Estimates for ideal, clean interfaces

1. hexagonal PrBr₃ (101̄0)/cubic C (111) stack: ML-estimated r²SCAN+rVV10 W_sep 0.37 J/m2